Surrogate-model predictions for real and hypothetical materials (not calculations).

[ML-r²SCAN+rVV10] melt-quenched amorphous Ga27Sb46Se27 (at.%) (remark: a learned potential made the glass): density = 5.54 g/cm³
[ML-r²SCAN+rVV10] amorphous Al41Zr37Ti22 oxynitride with 28% N (remark: a learned potential made the glass): density = 4.40 g/cm³
[ML-r²SCAN+rVV10] melt-quenched amorphous Ag51Te17Se32 (at.%) (remark: a learned potential made the glass): density = 7.25 g/cm³
[ML-r²SCAN+rVV10] melt-quenched amorphous (HfO2)0.768(Al2O3)0.081(TiO2)0.151 (remark: a learned potential made the glass): density = 8.05 g/cm³
[ML-r²SCAN+rVV10] melt-quenched amorphous (HfO2)0.875(SiO2)0.083(La2O3)0.042 (remark: a learned potential made the glass): density = 8.65 g/cm³
[ML-r²SCAN+rVV10] melt-quenched amorphous As11Sb33Se52S4 (at.%) (remark: a learned potential made the glass): density = 5.04 g/cm³
[ML-r²SCAN+rVV10] amorphous As36In18Te46 (remark: a learned potential made the glass): density = 5.50 g/cm³
[ML-r2SCAN meta-GGA] a-Ni32Fe29B8P31 (at.%) (remark: a learned potential made the glass): density = 6.69 g/cm³
[ML-r²SCAN+rVV10] melt-quenched amorphous Ge21S79 (at.%) (remark: a learned potential made the glass): density = 2.42 g/cm³
[ML-r²SCAN+rVV10] a-Hf-Sr-O (cation ratio Hf:Sr = 52:48) (remark: a learned potential made the glass): density = 6.85 g/cm³
[ML-r²SCAN+rVV10] amorphous Si74Co23La3 oxynitride with 47% N (remark: a learned potential made the glass): density = 3.32 g/cm³
[ML-r²SCAN+rVV10] amorphous Hf62Si29Al9 oxide (remark: a learned potential made the glass): density = 6.81 g/cm³
[ML-r²SCAN+rVV10] amorphous Al44Fe30Co22Hf4 oxide (remark: a learned potential made the glass): density = 4.63 g/cm³
[ML-r²SCAN+rVV10] amorphous Si61Al39 oxynitride with 50% N (remark: a learned potential made the glass): density = 2.92 g/cm³
[ML-r2SCAN meta-GGA] amorphous Fe43Co35Ti22 (remark: a learned potential made the glass): density = 7.34 g/cm³
[ML-r²SCAN+rVV10] melt-quenched amorphous (TiO2)0.407(Ta2O5)0.198(GeO2)0.299(ZrO2)0.096 (remark: a learned potential made the glass): density = 5.44 g/cm³
[ML-r²SCAN+rVV10] melt-quenched amorphous (Ta2O5)0.86(Al2O3)0.14 (remark: a learned potential made the glass): density = 7.04 g/cm³
[ML-r²SCAN+rVV10] amorphous Mg51Sb25Ga24 oxide (remark: a learned potential made the glass): density = 4.70 g/cm³
[ML-r²SCAN+rVV10] melt-quenched amorphous (K2O)0.626(GeO2)0.374 (remark: a learned potential made the glass): density = 3.42 g/cm³
[ML-r2SCAN meta-GGA] melt-quenched amorphous Fe51Si19P30 (at.%) (remark: a learned potential made the glass): density = 6.00 g/cm³
[ML-r²SCAN+rVV10] melt-quenched amorphous TiO1.15N0.567 (remark: a learned potential made the glass): density = 4.16 g/cm³
[ML-r²SCAN+rVV10] amorphous Ti96Nb4 oxynitride with 50% N (remark: a learned potential made the glass): density = 4.27 g/cm³
[ML-r2SCAN meta-GGA] a-Co56Fe22Si5B17 (at.%) (remark: a learned potential made the glass): density = 7.91 g/cm³
[ML-r²SCAN+rVV10] amorphous Bi66W15Ta12Nb7 oxide (remark: a learned potential made the glass): density = 7.88 g/cm³